Machine-learning estimates, not calculations

P63/mmc Zn(0001) on P6/mmm SrAg5(0001) | ML-estimated r2SCAN+rVV10 | work of separation 1.66 J/m2
LaPt2 (110) (Fd-3m) on a WS2 (0001) (P6_3/mmc) substrate | ML-estimated r2SCAN+rVV10 (remark: this method failed a lab check: work of separation) | work of separation 1.03 J/m2
ZrSiO4 (100) (zircon type) with a La (111) overlayer | ML-estimated r2SCAN+rVV10 (remark: this method failed a lab check: a work of adhesion's change between two substrates) | work of separation 1.56 J/m2
LiTl (110) (Pm-3m) on a Pd3Sn (111) (Pm-3m) substrate | ML-estimated r2SCAN+rVV10 | work of separation 2.02 J/m2